Machine-learning estimates, not calculations

[ML-estimated r2SCAN+rVV10] CuAlTe2(110)/AgInS2(101): work of separation = 0.55 J m-2